Output of a DFT surrogate for known or invented materials.

Within ML-r2SCAN+rVV10 with HSE06 band edges, a LaMg(111)/orthorhombic perovskite BaTiO3(100) Schottky contact (remark: this method failed a lab check) is found to have an n-type Schottky barrier of 0.15 eV.